Machine-learning estimates, not calculations

monoclinic ZrO2 [P21/c], Te incorporated on the O sublattice neighboring Te incorporated on the O sublattice / ML-HSE06 / binding energy (positive if they attract) (Fermi level at the host's own trapped hole's level): -3.21 eV
β-Ga2O3 [C2/m], Cl on O's site next to Li on Ga's site / surrogate HSE06 / binding energy (positive if they attract) (Cl_O(+1) + Li_Ga(0) → Cl_O–Li_Ga(+1)): 1.2 eV
BN [F-43m], W incorporated on the B sublattice neighboring Sn incorporated on the B sublattice / ML-predicted HSE06 / binding energy (positive if they attract) (Fermi level at the conduction band's bottom): 1.32 eV
diamond-cubic Ge, Li interstitial neighboring a Li interstitial / estimated HSE06 / binding energy (positive if they attract) (Li_i(+1) + Li_i(+1) → Li_i–Li_i(+2)): -0.24 eV
periclase (MgO), O interstitial neighboring Te incorporated on the O sublattice / ML-HSE06 / binding energy (positive if they attract) (Te_O(0) + O_i(-2) → Te_O–O_i(-2)): 0.67 eV
diamond cubic Si [Fd-3m], Al on Si's site next to interstitial N / ML-HSE06 / binding energy (positive if they attract) (Fermi level at the conduction band's bottom): 0.22 eV
hafnium zirconium oxide HfZrO4 [Pc], Sc incorporated on the Hf sublattice neighboring Ge incorporated on the Zr sublattice, chemically ordered alloy / estimated HSE06 / binding energy (positive if they attract) (between neutral defects): 0.34 eV
zinc-blende CdTe [F-43m], As on Te's site next to F on Te's site / surrogate HSE06 / binding energy (positive if they attract) (between neutral defects): 1.8 eV
cubic diamond (C), substitutional Bi dopant neighboring a substitutional Al dopant / ML-estimated HSE06 / binding energy (positive if they attract) (Fermi level at the valence band's top): 2.94 eV
4H-SiC, H interstitial neighboring Cu incorporated on the Si sublattice / estimated HSE06 / binding energy (positive if they attract) (Cu_Si(-2) + H_i(+1) → Cu_Si–H_i(-1)): 2.39 eV
alpha-BeO, Re incorporated on the Be sublattice neighboring Ba incorporated on the Be sublattice / surrogate HSE06 / binding energy (positive if they attract) (Ba_Be(0) + Re_Be(+2) → Ba_Be–Re_Be(+2)): 0.28 eV
zinc-blende SiGe [F-43m], interstitial C next to interstitial F, an ordered alloy / surrogate HSE06 / binding energy (positive if they attract) (C_i(0) + F_i(-1) → C_i–F_i(-1)): 0.88 eV